Estimates, from a fitted model

For each compound: ML-estimated melting point [K]; ML-estimated bulk modulus [GPa]; ML-estimated formation enthalpy [eV/atom]
InCo$_2$: 1281 142 0.06
Al$_2$Tl$_2$Zn$_6$Se$_5$Cl$_{10}$: 816 23.7 -1.26
Co2Mn0.1Fe0.9Si: 1533 240 -0.40
K$_2$Rb$_6$Sn$_3$HgI$_{22}$: 619 10.3 -1.01
CrAsF: 1175 59 -1.39
SiSeI: 654 13.7 -0.45
FeCl$_5$: 334 10.9 -0.73
F6RuSr: 927 49.6 -2.81
YLu: 1712 44.5 -0.10
SrGe$_5$: 853 56 -0.25
Sr$_5$Fe$_8$: 1104 35.6 0.10
IF3: 355 13.5 -1.33
Na$_3$BiO$_3$: 1008 37.3 -1.56
Ca$_2$CuGe$_2$O$_7$: 1609 90 -2.33
S$_5$In$_3$: 1307 59 -0.72
Si4Ag4H6Se7: 586 21.1 -0.19
GdSe0.1S0.91O0.015: 2452 100 -2.29
SnCl3: 381 14.2 -1.13
MgAl2I8: 538 10.4 -0.93
Ba2H3F7: 633 36.0 -3.02
Sc11Ru4: 1461 85 -0.40
EuPt3: 2072 164 -0.76
Cs$_3$Tl$_2$Br$_9$: 664 11.7 -1.27
Cu3Ge2O: 910 94 -0.34